Properties predicted by machine learning for real and hypothetical materials.

Formula & Symmetry & Case & Theory & Remark & Result \\
\hline
MgNi2As2 & P-3m1 & - & ML-r²SCAN+rVV10 & - & bulk modulus 109 GPa \\
Bi(BCl4)3 & P6_3/m & - & ML-r²SCAN & - & estimated band gap 3.9 eV \\
orthorhombic Y3Ge5(011)/tetragonal MnF2(100) interface & - & - & ML-r²SCAN+rVV10 with HSE06 band edges & this method failed a lab check & electron barrier 2.0 eV \\
SnTe4H6O16 & P2_12_12_1 & - & ML-r²SCAN+rVV10 & - & hole mass 7 m_e \\
Ho5Au2Te2 & Cmce & - & ML-HSE & - & energy of formation -1.1 eV/atom \\
K4Ni3O6 (potassium nickel oxide) & P1 & - & ML-r²SCAN+U & - & hole mass 15 m_e \\
Mn13Ti7O30 (manganese titanium oxide) & P1 & - & ML-r²SCAN & - & bulk modulus 158 GPa \\
Ca3SiB5 & R32 & - & ML-r²SCAN+rVV10 & - & estimated band gap 0.0 eV \\
glassy Si0.7B0.19Sr0.11OxNy (N/(N+O) = 0.3) & - & - & ML-r²SCAN+rVV10 & a learned potential made the glass & formation energy -2.3 eV/atom \\
TiCu4SnO6 (titanium copper tin oxide) & C2/m & - & ML-r²SCAN+rVV10 & - & bulk modulus 134 GPa \\
Si0.75Ge0.25/Si0.15625Ge0.84375 on GaSb(001) & - & - & ML-HSE06 + SOC & this method failed a lab check & hole barrier from the first layer into the second -0.3 eV \\
Mn2V3Rh3F22 (manganese vanadium rhodium fluoride) & Pm & - & ML-r²SCAN & - & hole mass 12 m_e \\
Dy2Ru3Si5 (dysprosium ruthenium silicide) & Ibam & - & ML-r²SCAN & 4f levels left out & estimated band gap 0.0 eV \\
Ba2TiO4 & P21/c & N on O's site & ML-HSE & further charges may be stable & transition level above valence band (0/-1) 2.6 eV \\
glassy Ge9Sb48Te43 & - & - & ML-r²SCAN with HSE06's shift & a learned potential made the glass; this method failed a lab check & estimated Tauc gap 0.4 eV \\
glassy Ge0.66Ti0.34O2 & - & - & ML-r²SCAN+rVV10 & a learned potential made the glass & Young's modulus 58 GPa \\